# Neural-network predictions for known or invented materials (not simulated directly)

Al0.25Ga0.75As0.0625Sb0.9375/GaSb on InP(001)
functional: ML-HSE06 + SOC
remark: this method failed a lab check
valence band step from GaSb to Al0.25Ga0.75As0.0625Sb0.9375: -0.16 eV

junction between AlAsP (50% P) and SiGe (12.5% Ge), pseudomorphic on GaAs0.1875P0.8125(001)
functional: ML-HSE06 + SOC
remark: this method failed a lab check
valence band step from Si0.875Ge0.125 to AlAs0.5P0.5: -0.57 eV

junction between Cd0.4375Mg0.5625Se0.625Te0.375 and InAs, pseudomorphic on In0.875Al0.125As(001)
functional: ML-HSE06 + SOC
remark: this method failed a lab check
valence band step from InAs to Cd0.4375Mg0.5625Se0.625Te0.375: -0.68 eV

Hg0.6875Mg0.3125S/GaAs on GaAs(110)
functional: ML-HSE06 + SOC
remark: this method failed a lab check
valence band step from GaAs to Hg0.6875Mg0.3125S: -0.90 eV

junction between InGaP (43.75% In) and Al0.25Ga0.75As0.625P0.375, pseudomorphic on GaAs(001)
functional: ML-HSE06 + SOC
remark: this method failed a lab check
valence band step from Al0.25Ga0.75As0.625P0.375 to In0.4375Ga0.5625P: -0.21 eV

junction between In0.125Al0.3125Ga0.5625As0.375P0.625 and AlAs, pseudomorphic on GaAs(110)
functional: ML-HSE06 + SOC
remark: this method failed a lab check
valence band step from AlAs to In0.125Al0.3125Ga0.5625As0.375P0.625: 0.16 eV

junction between GaAsSb (93.75% Sb) and GaAsSb (56.25% Sb), pseudomorphic on InP(001)
functional: ML-HSE06 + SOC
remark: this method failed a lab check
valence band step from GaAs0.4375Sb0.5625 to GaAs0.0625Sb0.9375: 0.35 eV

junction between In0.3125Ga0.6875As0.75Sb0.25 and Al0.9375Ga0.0625As0.5Sb0.5, pseudomorphic on Al0.5625Ga0.4375As0.25Sb0.75(001)
functional: ML-HSE06 + SOC
remark: this method failed a lab check
valence band step from Al0.9375Ga0.0625As0.5Sb0.5 to In0.3125Ga0.6875As0.75Sb0.25: 0.33 eV

junction between SiGe (25% Ge) and GaAs, pseudomorphic on MgS(110)
functional: ML-HSE06 + SOC
remark: this method failed a lab check
valence band step from GaAs to Si0.75Ge0.25: 0.07 eV

junction between InAsP (56.25% P) and Al0.5Ga0.5As0.3125Sb0.6875, pseudomorphic on InP(001)
functional: ML-HSE06 + SOC
remark: this method failed a lab check
valence band step from Al0.5Ga0.5As0.3125Sb0.6875 to InAs0.4375P0.5625: -0.55 eV

junction between SiGe (25% Ge) and Al0.8125Ga0.1875P0.875Sb0.125, pseudomorphic on Si0.25Ge0.75(001)
functional: ML-HSE06 + SOC
remark: this method failed a lab check
valence band step from Al0.8125Ga0.1875P0.875Sb0.125 to Si0.75Ge0.25: 0.47 eV

junction between InGaAs (68.75% In) and Al0.9375Ga0.0625As0.8125Sb0.1875, pseudomorphic on InP(110)
functional: ML-HSE06 + SOC
remark: this method failed a lab check
valence band step from Al0.9375Ga0.0625As0.8125Sb0.1875 to In0.6875Ga0.3125As: 0.25 eV

In0.1875Al0.8125Sb/Al0.8125Ga0.1875Sb on InAs0.625Sb0.375(001)
functional: ML-HSE06 + SOC
remark: this method failed a lab check
valence band step from Al0.8125Ga0.1875Sb to In0.1875Al0.8125Sb: -0.05 eV

junction between AlAsSb (43.75% Sb) and In0.6875Ga0.3125As0.5P0.5, pseudomorphic on InP(001)
functional: ML-HSE06 + SOC
remark: this method failed a lab check
valence band step from In0.6875Ga0.3125As0.5P0.5 to AlAs0.5625Sb0.4375: 0.11 eV

junction between SnGe (3.125% Ge) and SiGe (59.375% Ge), pseudomorphic on Si0.25Ge0.75(001)
functional: ML-HSE06 + SOC
remark: this method failed a lab check
valence band step from Si0.40625Ge0.59375 to Sn0.96875Ge0.03125: 0.79 eV

junction between In0.75Al0.1875Ga0.0625As and InP, pseudomorphic on In0.625Al0.375As(001)
functional: ML-HSE06 + SOC
remark: this method failed a lab check
valence band step from InP to In0.75Al0.1875Ga0.0625As: 0.35 eV

junction between In0.125Ga0.875As0.125Sb0.875 and AlGaSb (68.75% Al), pseudomorphic on In0.125Al0.875Sb(001)
functional: ML-HSE06 + SOC
remark: this method failed a lab check
valence band step from Al0.6875Ga0.3125Sb to In0.125Ga0.875As0.125Sb0.875: 0.32 eV

junction between SiGe (78.125% Ge) and GaAs, pseudomorphic on InP(001)
functional: ML-HSE06 + SOC
remark: this method failed a lab check
valence band step from GaAs to Si0.21875Ge0.78125: 0.38 eV

junction between InGaAs (75% In) and Al0.9375Ga0.0625As0.0625P0.9375, pseudomorphic on GaAs(110)
functional: ML-HSE06 + SOC
remark: this method failed a lab check
valence band step from Al0.9375Ga0.0625As0.0625P0.9375 to In0.75Ga0.25As: 1.14 eV

junction between InP and InPSb (18.75% Sb), pseudomorphic on AlSb(001)
functional: ML-HSE06 + SOC
remark: this method failed a lab check
valence band step from InP0.8125Sb0.1875 to InP: -0.22 eV

In0.125Al0.25Ga0.625As/In0.5Al0.5As0.5P0.5 on GaAs(110)
functional: ML-HSE06 + SOC
remark: this method failed a lab check
valence band step from In0.5Al0.5As0.5P0.5 to In0.125Al0.25Ga0.625As: 0.30 eV

junction between In0.25Ga0.75As0.375P0.625 and Al0.1875Ga0.8125As0.375P0.625, pseudomorphic on InP(001)
functional: ML-HSE06 + SOC
remark: this method failed a lab check
valence band step from Al0.1875Ga0.8125As0.375P0.625 to In0.25Ga0.75As0.375P0.625: 0.01 eV

Cd0.75Mg0.25Se/In0.5Al0.25Ga0.25As on InAs(001)
functional: ML-HSE06 + SOC
remark: this method failed a lab check
valence band step from In0.5Al0.25Ga0.25As to Cd0.75Mg0.25Se: -1.01 eV

junction between GaAsSb (68.75% Sb) and AlSb, pseudomorphic on In0.535Al0.465As(001)
functional: ML-HSE06 + SOC
remark: this method failed a lab check
valence band step from AlSb to GaAs0.3125Sb0.6875: 0.18 eV